{"formula": "PdAu6In", "sg": "P-6m2", "xc": "ML-DFT-r2SCAN", "B_0 [GPa]": 146}
{"formula": "Li4Hf3Se8", "sg": "R-3m", "xc": "ML-r2SCAN+rVV10", "B_0 [GPa]": 43}
{"formula": "La3PrZn2Ge6Ru6", "sg": "P1", "xc": "ML-DFT-PBEsol", "B_0 [GPa]": 118}
{"formula": "ZnGa2Se4", "sg": "#227", "xc": "ML-DFT-r2SCAN", "B_0 [GPa]": 72}
{"formula": "C9H10NO12Gd", "sg": "#2", "xc": "ML-r2SCAN+rVV10", "B_0 [GPa]": 31}
{"formula": "AlGeAs", "sg": "Imm2", "xc": "ML-r2SCAN+rVV10", "B_0 [GPa]": 74}
{"formula": "KTlF2", "sg": "#129", "xc": "ML-DFT-r2SCAN", "B_0 [GPa]": 27}
{"formula": "InCo3Ir3Pt", "sg": "#166", "xc": "ML-DFT-r2SCAN", "B_0 [GPa]": 232}